{"compound": "ZnO (10-10) contacted by PdSn3", "method": "ML-r²SCAN with HSE06 band edges", "remark": "this method failed a lab check", "electron barrier [eV]": -0.03}
{"compound": "SiGe (001) contacted by TaAl3", "method": "ML-r²SCAN with HSE06 band edges", "remark": "this method failed a lab check", "electron barrier [eV]": 0.55}